A machine-learned model estimated all of the following values to approximate the stated functional; they are not calculations or measurements. Some random noise has been added.

Turning to the V3Pd (relaxed from COD 1523039)/Si(111) interface with the B_i defect (remark: an idealized interface), the surrogate r2SCAN segregation energy (minimum dopant energy over interface sites minus its energy within the semiconductor) amounts to -3.1 eV.
When the interface between W(110) and TaN-terminated TaN(10-11) (tungsten carbide type) containing 1.2e15 atoms/cm² of Mg (remark: this method has passed no lab check, and failed one on pairs that react) is treated with surrogate r²SCAN+rVV10, the interfacial work of separation is 2.9 J/m².
Note on Hf on Ge's site next to interstitial S in diamond-cubic Ge (Fd-3m): binding energy for neutral pair from neutral constituents (positive means attraction) with surrogate HSE06 is about 1.7 eV.
Question: For the (Ti$_{\mathrm{Si}}$ + C$_{\mathrm{i}}$) complex in beta-silicon nitride, what is the complex binding energy (neutral defects, > 0 is attractive) in surrogate HSE06? Answer: about 1.3 eV.
The surrogate r2SCAN number for the interfacial dopant segregation energy of the Zn_i defect in the interfacial region of Na (bcc)/Si(110) (remark: an idealized interface) is -2.2 eV.
Note on Ni in an interstitial position paired with Mg at a substitutional site in Si-I: complex binding energy for neutral pair from neutral constituents (energy cost of separating the pair) with surrogate HSE06 is about 1.85 eV.
What does surrogate r2SCAN give for the interface segregation energy (referenced to the dopant inside the semiconductor, negative if the best interface site attracts it) of As on the Ge sublattice at the interface of Er5Si3 on Ge(111) (remark: an idealized interface)? about -2.0 eV.
The surrogate HSE06 prediction for the pair binding energy (positive means attraction) for neutral defects of the H$_{i}$–Al$_{i}$ center in zinc-blende SiGe (ordered alloy) is 1.7 eV.
